Estimated by a model fitted to DFT

Q: What does surrogate HSE06 give for the (C_O–C_i) defect complex in alpha-quartz SiO2?
A: The E_bind for C_O[0] + C_i[+1] ⇌ (C_O-C_i)[+1] (energy released on pairing) is 4.45 eV.